Estimates for ideal, clean interfaces

formula	functional	remark	ideal work of separation [J/m2]
film of cubic YIr2 (111) on cubic TaIr3 (111)	ML-predicted r²SCAN+rVV10	-	4.42
film of chalcopyrite CaGeN2 (110) on monoclinic LuTaO4 (010)	ML-predicted r²SCAN+rVV10	-	1.31
film of hexagonal CdS (11-20) on tetragonal Sr4As2O (001)	ML-predicted r²SCAN+rVV10	-	1.17
film of hexagonal Hf5Al3N (0001) on fluorite-type PtIn2 (111)	ML-predicted r²SCAN+rVV10	-	3.16
Pnma Ni2Ge(101) on P6/mmm YGa2(10-11)	ML-predicted r²SCAN+rVV10	-	2.64
P6/mmm SrPd5(10-10) on P63/mmc Zr(10-10)	ML-predicted r²SCAN+rVV10	-	5.15
film of cubic LaMg (110) on hexagonal K3Sb (10-10)	ML-predicted r²SCAN+rVV10	this method failed a lab check: work of separation	0.55
film of hexagonal LaSeF (0001) on tetragonal AlInP2 (100) [zincblende (110)]	ML-predicted r²SCAN+rVV10	-	1.02